# Neural-network predictions for materials that may not exist (not first-principles results)

Within ML-r2SCAN, orthorhombic Ga4HoPd2Sr [Amm2, no. 38] is found to have a universal elastic anisotropy (AU) of 1.1.

Within ML-r2SCAN, tetragonal FeLaP2 [P4/nmm, no. 129] is found to have a vibrational Helmholtz free energy at 200 K of 19 meV/atom.

Within ML-r2SCAN, tetragonal IrSc4 [I4/m, no. 87] is found to have a density of states at the Fermi level of 0.8 per eV per atom.

Within ML-r2SCAN, trigonal Ba2LiSn6 [P-3m1, no. 164] is found to have an interband imaginary permittivity ε″ at 1.25 eV of 28.

Ni2LiInB [P4/mmm] was studied in ML-r2SCAN, where its energy of cohesion equals 4.1 eV per atom.

orthorhombic BiBrCaO2 [Cmcm, no. 63] was studied in ML-r2SCAN, where its predicted smallest same-k valence-to-conduction gap with SOC equals 3.5 eV.

Within ML-HSE06, of the electrons alone, at long wavelengths, ThCe2O6 [C2/c] is found to have a double refraction of 0.06.

Within ML-r2SCAN, rhombohedral GaOPZn [R3m, no. 160] is found to have a largest thin-film piezoelectric coefficient e31,f of 0.30 C/m².

Within ML-r2SCAN, hexagonal Ge6NbO6 [P6/mmm, no. 191] is found to have a universal elastic anisotropy (AU) of 5.

amorphous Pb63Fe21Al16 oxide was studied in ML-r2SCAN+rVV10 (remark: a learned potential made the glass), where its average cation coordination number equals 4.5.

triclinic CoO12SnV4 [P1, no. 1] was studied in ML-r2SCAN+U and HSE06, where its absolute infrared intensity of the most intense band equals 4293 km/mol.

Pr2MgRuO6 [P21/c] was studied in ML-r2SCAN (remark: 4f moments left out), where its logarithmic volume derivative of the magnetic moment equals 0.2.

Within ML-r2SCAN, monoclinic AgCd2InS4 [Cm, no. 8] is found to have a piezoelectric voltage constant g33 maximized over crystal orientation of 120 mV m/N.

tetragonal AuPd2Zn9 [P4/mmm, no. 123] was studied in ML-r2SCAN, where its min. plasma freq. equals 7.8 eV.

Within ML-r2SCAN, orthorhombic Ba3Cl32Cs4Fe8 [I222, no. 23] is found to have a spin-wave bandwidth of 13 meV.

Gd2Nb4Cu2ReO16 [P-1] was studied in ML-r2SCAN, where its κL,min equals 1.2 W/(m·K).

Within ML-r2SCAN + spin-orbit coupling, monoclinic FH2LaO2 [P2_1/m, no. 11] is found to have a r2SCAN gap with SOC of 5.3 eV.

Zr on Y's site in Y3CuGeSe7 [P63] was studied in ML-r2SCAN with HSE06 band edges (remark: further charges may be stable), where its Ec − ε(+1/0) equals 0.5 eV.

cubic Hf15Si4 [I-43d, no. 220] was studied in ML-r2SCAN, where its elastic tensor component C11 equals 196 GPa.

rhombohedral BaF6Ti [R-3, no. 148] (T/K = 300) was studied in ML-r2SCAN, where its phonon thermal conductivity parallel to c equals 1.4 W/(m·K).

trigonal CaIr2S2 [P3_221, no. 154] was studied in ML-r2SCAN, where its largest thin-film piezoelectric coefficient e31,f equals 1.1 C/m².

Within ML-r2SCAN+U, Zr7Co8F46 [Ibam] is found to have a bandgap pressure coefficient αP of -21 meV/GPa.

Within ML-HSE06 + spin-orbit coupling, an InxGa1−xAs (x = 0.5)/In0.125Al0.6875Ga0.1875As0.5625Sb0.4375 heterostructure on a (110) In0.962Ga0.038P substrate is found to have a predicted bandgap of the first layer of 0.7 eV.

orthorhombic NaNb2Pd3 [Imm2, no. 44] was studied in ML-r2SCAN, where its elastic tensor component C11 equals 196 GPa.